Learned estimates of DFT results (not first-principles results)

formula	symmetry	system	functional	remark	result
TaV$_{2}$CrS$_{8}$O$_{2}$	P-3m1	neutral vacancy on the sulfur sublattice (v$_\text{S}$), S-rich chemical potentials	ML-r2SCAN meta-GGA	-	formation energy 0.34 eV
(01-13) BaCaCr$_{2}$O$_{8}$ surface	P-3m1	from the bulk band edges	ML-r2SCAN meta-GGA	-	ionization potential 7.58 eV
(111) IrZn$_{2}$Sb surface	P4$_{1}$2$_{1}$2	-	ML-r2SCAN+rVV10	-	surface energy 1.09 J/m²
Y$_{0.8}$Zr$_{0.2}$O$_{1.6}$/Ge	-	-	ML-r2SCAN with hybrid band edges	a learned potential made the glass; this method failed a lab check	electron barrier 2.51 eV
(001) ZrO$_{2}$ surface	Pnma	-	an ML model of the study of adsorption in HSE06 (starting from r2SCAN's structures)	-	adsorption energy of F by HSE06 1.40 eV
(110) Cd$_{2}$SeS surface	Pmc2$_{1}$	-	ML-r2SCAN meta-GGA	-	surface energy 0.36 J/m²
Cu$_{2}$CdSiTeSe$_{3}$	Cm	lithium substitutional on cadmium (Li$_\text{Cd}$)	ML-r2SCAN with HSE06 band edges	further charges may be stable	transition level above valence band (0/-1) 0.05 eV
P63/mmc NiSb(10-10) on Fm-3m K2O(110)	-	-	ML-r2SCAN+rVV10 with HSE06 band edges	this method failed a lab check	electron barrier 1.44 eV
SrNi$_{2}$Zn$_{3}$	Cmcm	-	ML-r2SCAN meta-GGA	-	formation energy -0.24 eV per atom
melt-quenched amorphous Si$_{0.5}$Zr$_{0.43}$Sc$_{0.07}$O$_{x}$	-	-	ML-r2SCAN+rVV10	a learned potential made the glass	Young's modulus 89 GPa
Cu(001) deposited on KTaO$_{3}$(110) (cubic perovskite type)	-	-	ML-r2SCAN+rVV10 with HSE06 band edges	-	electron barrier -0.38 eV
Ag$_{2}$CdGeTe$_{3}$Se	Cm	carbon interstitial (C$_\text{i}$)	an ML model of the study of a defect (r2SCAN+rVV10, against HSE06's band edges)	further charges may be stable	defect's formation energy in mid-gap, under the growth that favours it 3.98 eV
PbLu$_{2}$Te$_{4}$	P2/m	-	ML-HSE06 hybrid DFT	-	predicted band gap 1.60 eV
C$_{14}$H$_{11}$NO$_{2}$	P4$_{2}$/n	-	ML-r2SCAN meta-GGA	-	mean lattice thermal conductivity with one isotope of each element at 300 K by the Boltzmann equation in r2SCAN 1.75 W/(m K)
Fm-3m Pb(100) on P63/mmc Li3P(0001)	-	-	ML-r2SCAN+rVV10	this method failed a lab check	work of separation 0.59 J/m²
Mg4TiCd3Se5S4	P-1	-	ML-r2SCAN meta-GGA	-	formation energy -1.21 eV per atom
Mg$_{23}$CdN$_{16}$	P4/n	-	ML-r2SCANh	-	formation energy -0.80 eV per atom
BeCdSn$_{2}$As$_{4}$	I-4	antimony substitutional on tin (Sb$_\text{Sn}$)	ML-r2SCAN+rVV10 with HSE06 band edges	further charges may be stable	transition level above valence band (+1/0) 0.81 eV
ThFe$_{2}$Co$_{3}$	Cmmm	-	ML-r2SCAN meta-GGA	-	predicted band gap 0.00 eV
YB$_{12}$/ZnTe(001) interface	-	-	ML-r2SCAN with HSE06 band edges	this method failed a lab check	electron barrier 0.98 eV
C$_{26}$H$_{36}$Br$_{2}$N$_{4}$O$_{6}$	P-1	-	ML-HSE06 hybrid DFT	-	electronic permittivity 2.76
Ga$_{3}$Si$_{22}$SbH$_{40}$O$_{2}$	P1	-	ML-r2SCAN+rVV10	-	predicted band gap 2.66 eV
WB$_{2}$/InAlAs$_{2}$(001) interface	-	-	ML-r2SCAN meta-GGA	-	interface energy 1.84 J/m²
interface of Sr$_{0.5}$Pb$_{0.5}$Hf$_{0.5}$Ge$_{0.5}$O$_{3}$ with LaGa$_{0.5}$Sc$_{0.5}$O$_{3}$ (substrate: BiInO$_{3}$(001))	-	-	an ML model of a dielectric-dependent hybrid + SOC	this method failed a lab check	hole barrier from the first layer into the second 0.57 eV
Ti(10-10) contact to 1L MoSSe (S side down)	-	-	ML-r2SCAN+rVV10	-	unrelaxed work of separation 4.58 J/m²
Ru$_{3}$Pb/SiO$_{2}$	-	-	ML-r2SCAN meta-GGA	a learned potential made the glass	unrelaxed work of separation 0.08 J/m²
Sc$_{5}$Se$_{8}$	C2/m	-	ML-r2SCAN meta-GGA	-	bulk modulus 46.6 GPa
NaBeSb	Cmce	selenium substitutional on antimony (Se$_\text{Sb}$), in the growth limit that most favours this defect	ML-r2SCAN+rVV10 with HSE06 band edges	further charges may be stable	formation energy with Fermi level in mid gap 1.37 eV
interface of Zn$_{0.625}$Mg$_{0.375}$Se$_{0.3125}$Te$_{0.6875}$ with CdSe (substrate: CdTe(001))	-	-	ML-HSE06 + SOC	this method failed a lab check	hole barrier from the first layer into the second 0.32 eV
LuNbO$_{4}$	I4$_{1}$/a	titanium substitutional on niobium (Ti$_\text{Nb}$), in the growth limit that most favours this defect	ML-r2SCAN with HSE06 band edges	further charges may be stable	formation energy with Fermi level in mid gap -0.50 eV
Zr$_{2}$FeIn	P4/mmm	-	ML-r2SCAN meta-GGA	-	plasma frequency 3.29 eV
V$_{2}$Ga$_{5}$	P4/mbm	-	ML-r2SCAN meta-GGA	-	plasma frequency 1.84 eV